ML estimates:

NaSiON (Pca2_1) / ML-HSE / optical dielectric constant: 2.91
Ge0.03125Si0.96875/Sn0.0625Ge0.9375 heterojunction (substrate: Si0.25Ge0.75(001)) / ML-HSE06 + SOC (remark: this method failed a lab check) / CBO (Ge0.9375Sn0.0625 − Si0.96875Ge0.03125): 0.66 eV
1L Bi2Te3 supported on IrO2(110) / ML-r2SCAN+rVV10 with HSE06 band edges (remark: this method failed a lab check) / electron Schottky barrier: -0.32 eV
amorphous Sb87Ga13 oxynitride with 50% N / ML-r2SCAN with HSE06's shift (remark: a learned potential made the glass; this method failed a lab check) / estimated optical band gap (Tauc): 2.45 eV
amorphous Ta2O5–Ga2O3 (74 mol% Ta2O5, 26 mol% Ga2O3) / ML-r²SCAN (remark: a learned potential made the glass) / static dielectric constant ε_0: 15.4
Fm-3m HfN(100) on P41212 SiO2(101) / ML-r2SCAN+rVV10 with HSE06 band edges (remark: this method failed a lab check) / electron Schottky barrier: 2.42 eV
Li2RbAsS4 (I-42m), (101)-oriented surface, from the bulk band edges / ML-HSE / valence band maximum below the vacuum level: 5.42 eV
InBiTl2S4 (R-3m) / ML-r²SCAN (remark: without LO-TO splitting) / highest phonon wavenumber at q = 0 (without LO–TO splitting): 271 cm⁻¹
In3KF10 (Pmma) / ML-HSE / optical dielectric constant: 2.19
Sn3AgSr4 (Pmm2), (110)-oriented surface / ML-r²SCAN / surface energy σ: 0.61 J/m^2
Pt3Co/a-ZrO2 stack / ML-r²SCAN (remark: a learned potential made the glass; this method failed a lab check) / effective work function: 5.01 eV
cubic ZnS(110)/tetragonal AgAlSe2(110) / ML-r2SCAN+rVV10 with HSE06 band edges / VBO (ZnS − AgAlSe2): -0.57 eV